Estimated by a model fitted to DFT

Task: estimate the ML-hybrid DFT (HSE06) result for interstitial Li adjacent to a F-for-O substitution in m-ZrO2 (remark: shallow levels aren't counted).
Answer: ε(+2/+1) − E_v 4.8 eV

Q: What does ML-hybrid DFT (HSE06) give for an O self-interstitial adjacent to a B-for-Hf substitution in o-HfO2 (space group Pca2_1) (remark: shallow levels aren't counted)?
A: The ε(+1/0) − E_v is 1.42 eV.